# Learned estimates of DFT results for possibly hypothetical materials (not calculations)

ML-DFT-r2SCAN run on PtAg2O2 (No. 71) finished: electron polaron effective mass = 0.73 m_0
ML-DFT-r2SCAN run on AgBSe2 (No. 122) finished: electron polaron effective mass = 0.269 m_0